Estimated by a model fitted to DFT

With surrogate HSE, we obtain for Zn migration by the vacancy mechanism in SiC (space group P63mc) (4H, on C's site, paired with a vacancy of C, charge -1) a migration barrier of 4.2 eV. Calculations on diffusion of interstitial Sb in tetragonal tin monoxide (charge state +5) with ML-estimated HSE yield a migration barrier of 1.47 eV. With ML-r²SCAN, we obtain for diffusion of interstitial Be in zinc-blende aluminum arsenide (charge state +2) a migration barrier of 0.53 eV. Calculations on diffusion of interstitial Ni in tetragonal zirconia (charge state +2) with ML-r²SCAN yield a migration barrier of 2.27 eV. With ML-r²SCAN, we obtain for diffusion of interstitial Ti in zinc-blende indium phosphide (charge state +1) a migration barrier of 1.33 eV. With ML-HSE, we obtain for Cu migration by the interstitial mechanism in Al2O3 (space group R-3c) (corundum, charge 0) a migration barrier of 1.44 eV. Calculations on Pt migration by the interstitial mechanism in Ga2O3 (space group C2/m) (β-phase, charge +4) with estimated HSE yield a migration barrier of 1.67 eV. With estimated HSE, we obtain for vacancy-assisted diffusion of substitutional Mn on Ga sites in zinc-blende gallium phosphide (charge state +1) a migration barrier of 2.36 eV. Calculations on diffusion of interstitial vanadium in rhombohedral yttrium oxyfluoride (charge state +1) with surrogate HSE yield a migration barrier of 1.61 eV. Calculations on vacancy-assisted diffusion of substitutional Fe on Ge sites in rutile germanium dioxide (charge state -3) with surrogate HSE yield a migration barrier of 2.85 eV. With surrogate r²SCAN, we obtain for diffusion of interstitial H in wurtzite zinc oxide (charge state -1) a migration barrier of 1.04 eV. With surrogate r²SCAN, we obtain for F migration by the interstitial mechanism in TiO2 (space group P42/mnm) (rutile, charge +1) a migration barrier of 1.51 eV. With ML-estimated HSE, we obtain for diffusion of interstitial P in zinc-blende gallium antimonide (charge state -1) a migration barrier of 0.84 eV. Calculations on vacancy-assisted diffusion of substitutional As on Cu sites in fcc copper with ML-r²SCAN yield a migration barrier of 0.87 eV. Calculations on diffusion of interstitial Cr in fluorite-type calcium fluoride (charge state +2) with ML-HSE yield a migration barrier of 1.87 eV. Calculations on Zn migration by the vacancy mechanism in Nb (space group Im-3m) (bcc, on Nb's site, paired with a vacancy of Nb) with ML-estimated r²SCAN yield a migration barrier of 0.97 eV.